Approximate values: calculated results with some random noise added.

Using approximate r2SCAN, we find that the impurity energy in bulk GaP relative to bulk silicon for an interstitial O atom at the GaP-on-Si(001) interface (2D concentration of 1.69×10¹⁴ atoms per cm²) is about 1.54 eV.
Property: partition energy ΔE_part (in Ge relative to in Si); system: the Na interstitial at the interface between Ge and the Si(001) substrate (2D concentration of 1.69×10¹⁴ atoms per cm²); approximate r2SCAN value: about -0.29 eV.
For the Cu interstitial at the interface between Ge and the Si(110) substrate (2D concentration of 1.59×10¹⁴ atoms per cm²) (remark: another sort of site lies lower), approximate r2SCAN gives the partition energy ΔE_part (in Ge relative to in Si) as 0.46 eV.
Note on substitutional Tl on Ge or Si sites at the Si0.5Ge0.5/Si(001) interface (2D concentration of 1.69×10¹⁴ atoms per cm²) (remark: the alloy is an ordered stand-in): impurity energy in bulk Si0.5Ge0.5 relative to bulk silicon with approximate r2SCAN is about -0.31 eV.
For Sn in place of Ge or Si at the interface of Si0.5Ge0.5 on Si(110) (1.19×10¹⁴ per cm²) (remark: the alloy is an ordered stand-in), we find the approximate r2SCAN impurity energy in bulk Si0.5Ge0.5 relative to bulk silicon to be about 0.06 eV.
As for C replacing N at the interface between AlN and the GaN(0001) substrate (2D concentration of 2.85×10¹⁴ atoms per cm²), the energy of partitioning from GaN into AlN with approximate r2SCAN comes out at 1.27 eV.
The approximate HSE06 partition energy ΔE_part (in Ge relative to in Si) for the O interstitial at the interface between Ge and the Si(001) substrate (2D concentration of 1.69×10¹⁴ atoms per cm²) (remark: a nearly equal site gives another shift) is 1.7 eV.
Checked the approximate r2SCAN energy of partitioning from InP into In0.5Ga0.5As for interfacial Zn occupying Ga or In lattice sites in the In0.5Ga0.5As/InP(001) heterostructure (2D concentration of 1.43×10¹⁴ atoms per cm²) and got about -0.17 eV.
The value we adopt for the approximate HSE06 impurity energy in bulk Si0.5Ge0.5 relative to bulk germanium of the Si0.5Ge0.5/Ge(001) heterojunction with an interfacial Ge or Si atom replaced by Mg (2D concentration of 1.55×10¹⁴ atoms per cm²) (remark: the alloy is an ordered stand-in) is 0.62 eV.
